Estimates, from a fitted model

# ML-estimated band gap energy [eV]; ML-estimated thermal conductivity [W/(m K)]
Cd0.8Zn0.2P2 is 1.99 3.3
NaInS0.4Se1.6 is 2.63 1.1
CoTeP is 0.34 10
Ca0.61Ni0.39O is 2.47 4.4
Ca0.1S0.9 is 2.58 1.6
K2Gd2SnGe2O9 is 4.12 1.6
CaFeTa4O12 is 2.63 2.4
Pnma Cs2LaBr5 is 5.48 0.49
Ba2SnS2Te2 is 1.45 0.76
ZnIn2Se3.55Te0.45 is 1.76 2.0
Cs1.9Rb0.1NaScI6 is 2.99 0.47
NdH3O2.76N0.24 is 4.93 1.5
BCoO3 is 2.34 23
Pr2Co(SO)2 is 1.72 2.1
Na2SnTe4Zn is 1.01 0.65
SnBi2S4 is 0.78 0.8